Surrogate-model predictions

Calculations on Pm-3n Nb3Ge(111) on P4/mmm MnPd(110) with ML-predicted r²SCAN+rVV10 yield a W_sep of 3.31 J m⁻².